Properties predicted by machine learning for materials that may not exist:

At the ML-RPBE level, Pt4CuSn (100) (space group C2/m) shows an energy of adsorption of OH (GGA-RPBE) of 0.71 eV.
At the ML-r²SCAN+rVV10 level, ThZnSbN (100) (space group P4/nmm) shows an E_surf of 1.05 J/m2.
According to ML-HSE06, Li on Sr's site in SrCO3 (space group Pnma) (remark: further charges may be stable) has an ε(0/-) − E_v of 0.76 eV.
According to ML-PBEsol, SrFeTi2Ga4 (space group P-4m2) has a bulk modulus K of 83 GPa.
At the ML-HSE06 level, antisite Be on the As sublattice in BeSnAs2 (space group I-42d) (remark: further charges may be stable) shows an ε(+/0) − E_v of 0.16 eV.
According to ML-DD-r²SCANH, GeC6P2H18Cl4 (space group P2_1/c) has an estimated band-gap energy of 6.08 eV.
At the ML-r²SCAN+rVV10 with HSE06 band edges level, a N-for-Te substitution in Ag2CdGeTe3Se (space group Cm) (Δμ at the growth limit of lowest defect ΔH_f) (remark: further charges may be stable) shows a midgap formation energy of 3.14 eV.
According to ML-r2SCAN, TiCu2O3 (space group P-3m1) has a shear modulus G of 35.0 GPa.